According to ML-HSE06 + SOC, the InAs/AlAsSb (Sb content 25%) heterojunction, coherently strained to (001)-oriented AlAs (remark: this method failed a lab check) has an electron barrier from the first layer into the second of 0.7 eV. At the ML-HSE06 + SOC level, the In0.1875Al0.625Ga0.1875P/GaP heterojunction, coherently strained to (001)-oriented GaAs (remark: this method failed a lab check) shows an electron barrier from the first layer into the second of 0.1 eV. According to ML-HSE06 + SOC, the Al0.625Ga0.375As0.8125P0.1875/InSb heterojunction, coherently strained to (001)-oriented GaAs (remark: this method failed a lab check) has an electron barrier from the first layer into the second of -0.6 eV. At the ML-HSE06 + SOC level, the In0.25Al0.625Ga0.125As/AlGaAs (Al content 43.75%) heterojunction, coherently strained to (001)-oriented GaAs (remark: this method failed a lab check) shows an electron barrier from the first layer into the second of 0.1 eV. At the ML-HSE06 + SOC level, the In0.125Al0.1875Ga0.6875As0.5625P0.4375/GaPSb (Sb content 31.25%) heterojunction, coherently strained to (001)-oriented In0.25Al0.75P (remark: this method failed a lab check) shows an electron barrier from the first layer into the second of 0.0 eV. At the ML-HSE06 + SOC level, the In0.0625Al0.875Ga0.0625Sb/Al0.5625Ga0.4375As0.4375Sb0.5625 heterojunction, coherently strained to (110)-oriented AlP0.125Sb0.875 (remark: this method failed a lab check) shows an electron barrier from the first layer into the second of -0.3 eV. At the ML-HSE06 + SOC level, the Zn0.0625Cd0.4375Mg0.5Se/CdSTe (Te content 62.5%) heterojunction, coherently strained to (001)-oriented Zn0.125Cd0.875Se (remark: this method failed a lab check) shows an electron barrier from the first layer into the second of -0.3 eV. According to ML-HSE06 + SOC, the AlAsSb (Sb content 81.25%)/InGaSb (In content 56.25%) heterojunction, coherently strained to (001)-oriented InP (remark: this method failed a lab check) has an electron barrier from the first layer into the second of -0.3 eV. According to ML-HSE06 + SOC, the AlAsP (P content 93.75%)/AlAsP (P content 50%) heterojunction, coherently strained to (110)-oriented GaAs (remark: this method failed a lab check) has an electron barrier from the first layer into the second of 0.1 eV. According to ML-HSE06 + SOC, Al0.25Ga0.75N/Mg0.3125Zn0.6875O on AlN(0001) (remark: this method failed a lab check) has an electron barrier from the first layer into the second of -0.3 eV. At the ML-HSE06 + SOC level, the In0.375Al0.125Ga0.5P/AlGaSb (Al content 37.5%) heterojunction, coherently strained to (110)-oriented In0.3125Ga0.6875P (remark: this method failed a lab check) shows an electron barrier from the first layer into the second of -0.5 eV. At the ML-HSE06 + SOC level, the SiGe (Ge content 90.625%)/SiGe (Ge content 59.375%) heterojunction, coherently strained to (001)-oriented Si0.25Ge0.75 (remark: this method failed a lab check) shows an electron barrier from the first layer into the second of -0.2 eV. According to ML-HSE06 + SOC, the Ge/ZnCdSe (Zn content 81.25%) heterojunction, coherently strained to (001)-oriented Si0.75Ge0.25 (remark: this method failed a lab check) has an electron barrier from the first layer into the second of -0.2 eV. At the ML-HSE06 + SOC level, Al0.125Ga0.875As/In0.5625Al0.4375As on InP(001) (remark: this method failed a lab check) shows an electron barrier from the first layer into the second of 0.1 eV. At the ML-HSE06 + SOC level, Al0.0625Ga0.9375As/GaSb on GaSb(001) (remark: this method failed a lab check) shows an electron barrier from the first layer into the second of 0.7 eV. At the ML-HSE06 + SOC level, the AlAs/ZnSTe (Te content 56.25%) heterojunction, coherently strained to (001)-oriented GaAs (remark: this method failed a lab check) shows an electron barrier from the first layer into the second of 0.2 eV.